{"formula": "a-Hf0.8La0.2O1.38N0.35 on top of monolayer MoS2", "xc": "ML-r2SCAN with hybrid band edges", "remark": "a learned potential made the glass; this method failed a lab check", "electron barrier [eV]": 2.6}
{"formula": "MoC", "sg": "P-6m2", "case": "(10-10)-oriented surface", "xc": "an ML model of the study of adsorption in HSE06+D4 (starting from r2SCAN's structures)", "adsorption energy of Cl by HSE06+D4 [eV]": -2.2}
{"formula": "SrMg2Al3", "sg": "P6/mmm", "xc": "ML-r²SCAN", "shear modulus [GPa]": 35}
{"formula": "SrLi2GeS4", "sg": "I222", "xc": "ML-r²SCAN", "static dielectric constant": 10}
{"formula": "Be3AlCu3HgTe8", "sg": "P-4m2", "xc": "ML-r2SCAN+rVV10", "hole mass [m_e]": 0.5}
{"formula": "amorphous Ge72N24Ca4 oxide", "xc": "ML-r2SCAN+rVV10", "remark": "a learned potential made the glass", "formation energy [eV/atom]": -1.7}
{"formula": "solid solution of tantalum in aluminum at a temperature of 900 K", "xc": "ML-r²SCAN", "free energy of segregation to grain boundaries [eV]": -0.3}
{"formula": "Sn in Cu at 700 K", "xc": "ML-r²SCAN", "free energy of segregation to grain boundaries [eV]": -0.6}
{"formula": "ZnMoF6", "sg": "C2/m", "xc": "ML-HSE06", "electronic permittivity": 2.4}
{"formula": "TaW2O6", "sg": "P42nm", "case": "(201)-oriented surface, from the bulk band edges", "xc": "ML-r2SCAN+U", "ionization energy [eV]": 4.9}
{"formula": "Hf3Ag on amorphous ZrO2 with 7 O/nm² between them", "xc": "ML-r²SCAN", "remark": "a learned potential made the glass; this method failed a lab check", "effective work function [eV]": 3.6}
{"formula": "Ca5MgO6", "sg": "C2/m", "case": "(101) surface", "xc": "ML-r2SCAN+rVV10", "ionization energy [eV]": 4.3}